monoclinic Mg2GeO3 [C2/m] / ML-hybrid DFT (HSE06) / ΔHf -2.2 eV atom⁻¹
hexagonal Dy3CoAlSe7 [P63] / ML-DFT (r2SCAN) / ΔHf -1.6 eV atom⁻¹